# A fitted model's guesses for materials that may not exist

When rhombohedral HfP in R-3m is calculated with ML-DFT-r2SCAN, the estimated band gap Eg is 0.00 eV.
We ran ML-r2SCAN+rVV10 on orthorhombic CdIn4P4Te in Imm2 and found that its estimated band gap Eg is 0.68 eV.
We ran ML-DFT-r2SCAN on orthorhombic KTi6Ru6Al2Bi2 in Pmm2 and found that its estimated band gap Eg is 0.00 eV.
When monoclinic La4RuGe in C2/c is calculated with ML-DFT-r2SCAN, the estimated band gap Eg is 0.00 eV.
We ran ML-r2SCAN+rVV10 on Zn4As2Se in R3m and found that its estimated band gap Eg is 0.29 eV.
When monoclinic Mn3PaS2Cl6 in C2/m is calculated with ML-r2SCAN+rVV10, the estimated band gap Eg is 1.14 eV.
When trigonal MgScPt2 in P3m1 is calculated with ML-DFT-r2SCAN, the estimated band gap Eg is 0.00 eV.
When orthorhombic VPd6Au5 in Cmmm is calculated with ML-DFT-r2SCAN, the estimated band gap Eg is 0.00 eV.